Machine-learning estimates, not calculations

According to ML-HSE06, a complex of magnesium substituting for gallium and interstitial vanadium in wurtzite GaN (P6_3mc) (remark: shallow levels aren't counted) has a transition level above valence band (+1/0) of 2.61 eV.
According to ML-r2SCAN, migration of the copper interstitial in hexagonal La2O3 (P-3m1) (charge state -1) has a migration barrier of 0.84 eV.
According to estimated HSE06, a complex of molybdenum substituting for gallium and interstitial sodium in beta-Ga2O3 (C2/m) has a binding energy (positive if they attract) (Fermi level at the host's own trapped hole's level) of -1.04 eV.
At the ML-HSE06 level, a complex of indium substituting for hafnium and strontium substituting for hafnium in polar orthorhombic HfO2 (Pca2_1) shows a binding energy (positive if they attract) (In_Hf(-1) + Sr_Hf(+1) → In_Hf–Sr_Hf(0)) of 0.6 eV.
According to ML-estimated HSE06, a complex of a substitutional nitrogen dopant and a substitutional oxygen dopant in C (Fd-3m) has a binding energy (positive if they attract) (Fermi level at mid-gap) of 2.95 eV.
According to surrogate HSE06, a complex of gallium substituting for indium and interstitial beryllium in bixbyite In2O3 has a binding energy (positive if they attract) (between neutral defects) of 0.4 eV.
According to ML-HSE06, vacancy-assisted diffusion of substitutional yttrium on silicon sites in 4H-SiC (P6_3mc) (charge state 0) has a migration barrier of 5.61 eV.
According to surrogate HSE06, interstitial N next to interstitial Na in diamond cubic Si (Fd-3m) has a binding energy (positive if they attract) (N_i(+1) + Na_i(+1) → N_i–Na_i(+2)) of 0.16 eV.
At the surrogate HSE06 level, Ag on Ge's site next to C on Ge's site in diamond-cubic Ge (Fd-3m) shows a binding energy (positive if they attract) (Fermi level at the valence band's top) of 0.6 eV.
According to ML-estimated HSE06, a complex of arsenic substituting for indium and interstitial hydrogen in ZB InP has a binding energy (positive if they attract) (between neutral defects) of 1.25 eV.
At the surrogate HSE06 level, a complex of hafnium substituting for aluminum and scandium substituting for aluminum in theta-Al2O3 (C2/m) (remark: shallow levels aren't counted) shows a transition level above valence band (+1/0) of 5.39 eV.
At the surrogate HSE06 level, a complex of tin substituting for hafnium and a vacancy on the silicon sublattice in HfSiO4 (I4_1/amd) (remark: shallow levels aren't counted) shows a transition level below conduction band (-1/-4) of 4.18 eV.